Te2MoO9 in R32 by ML-r²SCAN -> B0 91 GPa
C2H6CdO6 in Pbca by ML-r2SCAN+rVV10 -> effective mass (holes) 5.7 m₀
Sr8Ag8AsP7 in Cm by ML-r²SCAN -> effective mass of electrons 0.199 m₀
Re/a-HfSiO4 interface, with 7 interfacial O atoms per nm² by ML-r²SCAN (remark: a learned potential made the glass; this method failed a lab check) -> effective metal work function 5.22 eV
Ca3EuSi6SbPb6O25 in P4_2/mnm by ML-r²SCAN (remark: without LO-TO splitting) -> ω_max(Γ) 1042 cm^-1
SrHfO3/KNbO3 on BaSn0.25Ti0.75O3(001) by an ML model of a dielectric-dependent hybrid with spin–orbit coupling (remark: this method failed a lab check) -> ΔEc (KNbO3 relative to SrHfO3) -3.04 eV
Mo, Tl at infinite dilution by ML-r²SCAN -> heat of solution ΔH_sol from the pure element 2.01 eV
face-centered cubic Ru, Ga at infinite dilution by ML-r²SCAN -> heat of solution ΔH_sol from the pure element -0.33 eV
Sc4AlZrN4 in P6_3/mmc, (11-20) surface plane by ML-r2SCAN+rVV10 -> surface formation energy 2.08 J m-2
amorphous Ba–Hf–Ta–O (18.6 at.% Ba, 10.3 at.% Hf, 9.1 at.% Ta and 62 at.% O) by ML-r2SCAN with HSE06's shift (remark: a learned potential made the glass; this method failed a lab check) -> estimated optical band gap (Tauc) 5.26 eV
CdCN2 in P6_3/mmc, neutral N-site vacancy, in the nitrogen-rich limit by ML-r²SCAN -> defect formation enthalpy ΔHf 2.63 eV
BaLaIr in R-3m, (11-26) surface by ML-r²SCAN -> surface formation energy 0.45 J m-2